At the ML-r2SCAN+rVV10 shifted to the HSE06 gap level, Na2CeI6 (space group No. 148) shows a birefringence at 589 nm of 0.047.